1. AmSb3O9 (space group Cmcm, No. 63): ML-r2SCAN meta-GGA electronic permittivity 4.31
2. CdTe0.875S0.125–Mg0.0625Cd0.9375Te heterointerface on a (001) CdTe substrate: ML-HSE06 + spin-orbit coupling (remark: this method failed a lab check) electron barrier from the first layer into the second 0.21 eV
3. K in Ru at 600 K: ML-r2SCAN meta-GGA free energy of segregation to grain boundaries -1.73 eV
4. C12H18Al2Cl6Se2 (space group P1), H vacancy: ML-r2SCAN+rVV10 with HSE06 band edges (remark: further charges may be stable) transition level above valence band (+1/0) 0.39 eV
5. Na2CuAsS4 (space group Pc, No. 7): ML-HSE06 hybrid DFT estimated band gap 2.34 eV
6. ZnAsF5 (space group P21/c, No. 14): ML-r2SCAN+U shear modulus 15.0 GPa
7. InSb0.125P0.875–GaAs heterointerface on a (110) GaSb substrate: ML-HSE06 + spin-orbit coupling (remark: this method failed a lab check) electron barrier from the first layer into the second -0.32 eV
8. non-crystalline Hf0.66Ba0.18Sc0.16O1.74: ML-r2SCAN+rVV10 (remark: a learned potential made the glass) density 7.70 g/cm³
9. non-crystalline SiSrYOxNy (Si:Sr:Y = 63:21:16, O:N = 53:47): ML-r2SCAN+rVV10 (remark: a learned potential made the glass) formation energy -2.30 eV/atom
10. tetragonal YSi2(001) grown on orthorhombic BiInO3(010): ML-r2SCAN+rVV10 (remark: this method failed a lab check) work of separation 1.96 J/m²
11. non-crystalline Ge0.42Si0.36Se0.22: ML-r2SCAN+rVV10 (remark: a learned potential made the glass) density 4.19 g/cm³
12. MnP3 (manganese phosphide) (space group P63/mmc, No. 194), (20-21) facet: ML-r2SCAN meta-GGA surface energy 0.81 J/m²
13. amorphous Au70Ga30 oxide: ML-r2SCAN meta-GGA (remark: a learned potential made the glass) estimated gap with tail states 2.16 eV
14. GeO (germanous oxide) (space group Pca21, No. 29), Al_Ge: ML-r2SCAN+rVV10 with HSE06 band edges (remark: further charges may be stable) transition level above valence band (0/-1) 1.37 eV
15. non-crystalline Bi0.84Mg0.09Ge0.07O1.49: ML-r2SCAN with HSE06's shift (remark: a learned potential made the glass; this method failed a lab check) estimated Tauc gap 3.11 eV
16. Zn4Cd3HgSe2S6 (space group I-42d), Bi on Zn's site: ML-r2SCAN+rVV10 with HSE06 band edges (remark: further charges may be stable) transition level above valence band (0/-1) 2.01 eV
17. Rb4GeSiSe6 (space group Pmn21), temperature: 300: ML-r2SCAN+rVV10 mean lattice thermal conductivity with one isotope of each element at 300 K by the Boltzmann equation in r2SCAN 0.34 W/(m K)
18. LiPuSe2 (lithium plutonium selenide) (space group R-3m, No. 166): ML-r2SCAN meta-GGA estimated band gap 0.45 eV
19. SrCdFeAlO5 (space group P212121): ML-HSE06 hybrid DFT estimated band gap 3.34 eV
20. Mg6Ni (space group Cmcm): ML-r2SCAN meta-GGA formation energy -0.01 eV per atom
21. Ir3PSe7 (space group R3, No. 146), (11-20) facet: ML-RPBE adsorption energy of CO by RPBE -1.81 eV
22. In2Se5 (space group C2/m), (010) surface: ML-r2SCAN meta-GGA surface energy 0.17 J/m²
23. AgAuHgSnS4 (space group I-4, No. 82): ML-HSE06 + spin-orbit coupling mean electron effective mass 0.098 electron masses
24. CaTl on amorphous ZrO2: ML-r2SCAN meta-GGA (remark: a learned potential made the glass; this method failed a lab check) effective work function 3.56 eV